# Machine-learning estimates (not simulated directly)

With ML-r2SCAN+rVV10, we obtain for amorphous Zr45La43Te12 oxide (remark: a learned potential made the glass) an E of 91 GPa. Calculations on amorphous ZnO-HfO2-Ga2O3 (molar ratio 59.9:27.1:13) with ML-r2SCAN meta-GGA (remark: a learned potential made the glass) yield a static relative permittivity of 14.5. With ML-r2SCAN meta-GGA, we obtain for monoclinic Fe4Ga6O15 in C2/m an E_form of -1.90 eV atom⁻¹. Calculations on orthorhombic AlInBa2Se5 in Cmc21 (evaluated at temperature T = 300 K) with ML-r2SCAN+rVV10 yield an isotopically pure lattice thermal conductivity of 0.98 W m⁻¹ K⁻¹. Calculations on Rb4SnGeSe6 in P1 with ML-r2SCAN+rVV10 yield an estimated VBM–CBM gap of 2.06 eV. With ML-r2SCAN+rVV10 with HSE06 band edges, we obtain for TiSi2(010) [Cmcm]/B6O(10-11) [R-3m], lattice match 2 (remark: this method failed a lab check) an electron Schottky barrier of 1.19 eV. Calculations on amorphous Si72Mg20Ti8 oxide with ML-HSE06 hybrid DFT (remark: a learned potential made the glass) yield an estimated band gap including tail states of 4.55 eV. Calculations on amorphous SiO2-TiO2-Nb2O5 (molar ratio 63.9:33:3.1) with ML-r2SCAN+rVV10 (remark: a learned potential made the glass) yield a formation energy E_f of -3.04 eV atom⁻¹. With ML-HSE06 hybrid DFT, we obtain for Sm3WO6(FeO3) in P63 a high-frequency relative permittivity of 4.50. Calculations on orthorhombic C9H9ClO in Fdd2 with ML-r2SCAN+rVV10 yield an electron band mass of 5.2 m_0. With ML-r2SCAN, quasi-harmonic to first order, we obtain for hexagonal GaCu2Sc in P63/mmc a mean linear thermal expansion coefficient at 300 K from r2SCAN of 14.2 ppm/K. With an ML model of a dielectric-dependent hybrid with spin–orbit coupling, we obtain for BiAl0.25Lu0.75O3/KTa0.75Nb0.25O3 on SrZr0.5Ti0.5O3(001) (remark: this method failed a lab check) a valence band offset ΔE_v (positive if lower in KTa0.75Nb0.25O3) of 0.81 eV. With ML-HSE06, on the structure from r2SCAN+rVV10, we obtain for orthorhombic SnTeS2O8 in Ibca a high-frequency dielectric constant (HSE06) of 3.36. Calculations on trigonal Ga24SbP23 in P31m with ML-HSE06 hybrid DFT yield an estimated VBM–CBM gap of 1.80 eV. Calculations on Se on Ga's site in Ag2Ga2TeSe3 in C2 with ML-r2SCAN+rVV10 with HSE06 band edges (remark: further charges may be stable) yield a charge-state transition level (+1/0) referenced to the VBM of 0.41 eV. With ML-RPBE, we obtain for the (010) facet of monoclinic NbInO4 in P2/c an E_ads(H) from RPBE of 0.33 eV. Calculations on Pt7In3 in C2/m with ML-r2SCAN meta-GGA yield a compression modulus of 202 GPa. With ML-r2SCAN meta-GGA, we obtain for orthorhombic Ti6Na4K2O15 in Imma an estimated VBM–CBM gap of 3.29 eV. Calculations on P on Si's site in Cd2SnSiAs4 in I-4 with an ML model of the study of a defect (r2SCAN+rVV10, against HSE06's band edges) (remark: further charges may be stable) yield a formation energy of the defect with the Fermi level at mid-gap, under growth conditions that favour it of 0.75 eV. With ML-r2SCAN meta-GGA, we obtain for a neutral missing oxygen atom (v_O) in monoclinic TiRuY2O6 in P21/c (O-rich limit) a defect formation enthalpy ΔH_f of 5.09 eV. With ML-r2SCAN+U, we obtain for Sr2NiTeO6 in C2/c (at 300 K) an isotopically pure lattice thermal conductivity of 2.22 W m⁻¹ K⁻¹. Calculations on a ZrSiS contact to monolayer HfS2 with ML-r2SCAN+rVV10 yield an unrelaxed work of separation W_sep of 0.26 J/m2. With ML-r2SCAN meta-GGA, we obtain for amorphous SiO2-TeO2-TiO2 (27 mol% TeO2 and 27 mol% TiO2, balance SiO2) (remark: a learned potential made the glass) a static relative permittivity of 10.2. Calculations on Ni on Ga's site in InGa19Se14S13 in I-4m2 with ML-DD-RSH-CAM (remark: further charges may be stable) yield a charge-state transition level (+1/0) referenced to the VBM of 0.01 eV. With ML-r2SCANh, we obtain for Ag2MoI4O14 in C2/c an E_form of -0.61 eV atom⁻¹. Calculations on the InxGa1−xP (x = 0.9375)/Al0.5Ga0.5As0.75Sb0.25 heterojunction, strained to In0.6875Al0.3125As (110) with ML-HSE06 with spin–orbit coupling (remark: this method failed a lab check) yield a conduction band offset ΔE_c (positive if lower in In0.9375Ga0.0625P) of 0.36 eV. Calculations on the (110) facet of tetragonal Rh5Mg4Ge in P4/mmm with ML-r2SCAN meta-GGA yield a work function of 4.36 eV. Calculations on Lu2V4NiO10 in Cmcm with ML-r2SCAN+U and HSE06 yield a static relative permittivity of 15.5. With ML-HSE06 hybrid DFT, we obtain for Cs2Tl8Al10HfSi9S40 in P-4 a high-frequency relative permittivity of 4.47. Calculations on Cr(110) on BeO(10−10) (wurtzite structure) with ML-r2SCAN+rVV10 with HSE06 band edges yield an electron Schottky barrier of 4.99 eV. With ML-r2SCAN meta-GGA, we obtain for LaWO5 in P1 an elastic shear modulus of 29.5 GPa. Calculations on tetragonal InPdLaH in P4/nmm with ML-r2SCAN meta-GGA yield an elastic shear modulus of 24.0 GPa.